formula  space group  method  ω$_p$,min [eV]
La8Fe5Sn  P-3m1  ML-DFT-r2SCAN  1.50
MnCo4Ga3  R-3m  ML-DFT-r2SCAN  2.31
Ce$_5$Sb$_3$C  P6$_3$/mcm  ML-DFT-r2SCAN  0.88
WNiPtSn  I-4m2  ML-DFT-r2SCAN  3.07